Estimated by a model fitted to DFT

Task: estimate the surrogate r2SCAN+rVV10 result for Pm-3m HoMg(110) on F-43m ScPtSb(110) (remark: this method failed a lab check: work of separation).
Answer: W_sep 2.35 J m-2

Task: estimate the surrogate r2SCAN+rVV10 result for the TiC(001)/Sr(111) interface (remark: this method has passed no lab check, and failed one on pairs that react).
Answer: W_sep 1.4 J m-2

Q: What does surrogate r2SCAN+rVV10 give for the orthorhombic ZrSi2(021)/orthorhombic DyCl3(001) interface (remark: this method failed a lab check: work of separation)?
A: The W_sep is 0.34 J m-2.

Task: estimate the surrogate r2SCAN+rVV10 result for the NiGe(210)/Rh(001) interface (remark: this method has passed no lab check, and failed one on pairs that react).
Answer: W_sep 3.77 J m-2